Rough figures, taken from calculations and perturbed at random

| Formula | Symmetry | System | Method | Result |
|---|---|---|---|---|
| monoclinic ZrO2 | P21/c | Cl on O's site next to Ta on Zr's site | approximate HSE06 | (+/0) defect level above the top of the valence band 4.46 eV |
| polar orthorhombic HfO$_2$ | Pca2$_1$, No. 29 | Ti-Si pair (Ti$_\text{Hf}$–Si$_\text{Hf}$) | approximate HSE06 | (0/-) defect level above the top of the valence band 3.94 eV |